Predictions of a model fitted to DFT for materials that may not exist (not simulated directly)

silicon yttrium aluminum magnesium oxynitride glass (Si0.83Y0.08Al0.06Mg0.03O1.382N0.345) | ML-r²SCAN+rVV10 (remark: a learned potential made the glass) | mean cationic coordination number ⟨CN⟩ 4.18
amorphous B72Si28 oxide | ML-r²SCAN+rVV10 (remark: a learned potential made the glass) | mean cationic coordination number ⟨CN⟩ 3.41
B0.5Hf0.29Si0.21Ox glass | ML-r²SCAN+rVV10 (remark: a learned potential made the glass) | mean cationic coordination number ⟨CN⟩ 4.14
B0.35P0.26Ti0.24La0.15Ox glass | ML-r²SCAN+rVV10 (remark: a learned potential made the glass) | mean cationic coordination number ⟨CN⟩ 4.60
indium zinc gallium oxide glass (Zn/(In+Zn+Ga) = 0.33, Ga/(In+Zn+Ga) = 0.27) | ML-r²SCAN+rVV10 (remark: a learned potential made the glass) | mean cationic coordination number ⟨CN⟩ 4.86
Sn0.74Al0.2Ga0.06Ox glass | ML-r²SCAN+rVV10 (remark: a learned potential made the glass) | mean cationic coordination number ⟨CN⟩ 5.63
Si0.36Mg0.36Y0.25Sr0.03Ox glass | ML-r²SCAN+rVV10 (remark: a learned potential made the glass) | mean cationic coordination number ⟨CN⟩ 5.06
Y0.85Bi0.08Si0.07Ox glass | ML-r²SCAN+rVV10 (remark: a learned potential made the glass) | mean cationic coordination number ⟨CN⟩ 5.96
zinc indium tin oxide glass (In/(Zn+In+Sn) = 0.28, Sn/(Zn+In+Sn) = 0.04) | ML-r²SCAN+rVV10 (remark: a learned potential made the glass) | mean cationic coordination number ⟨CN⟩ 4.61
W0.66Pb0.34Ox glass | ML-r²SCAN+rVV10 (remark: a learned potential made the glass) | mean cationic coordination number ⟨CN⟩ 5.50
Ge0.51Bi0.25Ti0.24Ox glass | ML-r²SCAN+rVV10 (remark: a learned potential made the glass) | mean cationic coordination number ⟨CN⟩ 4.77
amorphous Sb92Hf8 oxide | ML-r²SCAN+rVV10 (remark: a learned potential made the glass) | mean cationic coordination number ⟨CN⟩ 5.27
W0.71Ca0.22Zn0.07Ox glass | ML-r²SCAN+rVV10 (remark: a learned potential made the glass) | mean cationic coordination number ⟨CN⟩ 5.34
amorphous Al56Sr29La15 oxide | ML-r²SCAN+rVV10 (remark: a learned potential made the glass) | mean cationic coordination number ⟨CN⟩ 5.23
Si0.6B0.24Al0.12Na0.04Ox glass | ML-r²SCAN+rVV10 (remark: a learned potential made the glass) | mean cationic coordination number ⟨CN⟩ 3.83
La0.85Zr0.15Ox glass | ML-r²SCAN+rVV10 (remark: a learned potential made the glass) | mean cationic coordination number ⟨CN⟩ 6.40
Ti0.36Zr0.32Ta0.26Ge0.06Ox glass | ML-r²SCAN+rVV10 (remark: a learned potential made the glass) | mean cationic coordination number ⟨CN⟩ 5.87
Sc0.55Hf0.45Ox glass | ML-r²SCAN+rVV10 (remark: a learned potential made the glass) | mean cationic coordination number ⟨CN⟩ 6.14
silicon hafnium oxynitride glass (Si0.84Hf0.16O0.545N0.97) | ML-r²SCAN+rVV10 (remark: a learned potential made the glass) | mean cationic coordination number ⟨CN⟩ 4.26
Ti0.59Nb0.36Ta0.05Ox glass | ML-r²SCAN+rVV10 (remark: a learned potential made the glass) | mean cationic coordination number ⟨CN⟩ 5.63
Hf0.77Nb0.23Ox glass | ML-r²SCAN+rVV10 (remark: a learned potential made the glass) | mean cationic coordination number ⟨CN⟩ 6.34
Hf0.53B0.47Ox glass | ML-r²SCAN+rVV10 (remark: a learned potential made the glass) | mean cationic coordination number ⟨CN⟩ 5.00
Zr0.83Li0.12Ti0.05Ox glass | ML-r²SCAN+rVV10 (remark: a learned potential made the glass) | mean cationic coordination number ⟨CN⟩ 6.26
Zr0.35Nb0.35Ta0.3Ox glass | ML-r²SCAN+rVV10 (remark: a learned potential made the glass) | mean cationic coordination number ⟨CN⟩ 5.96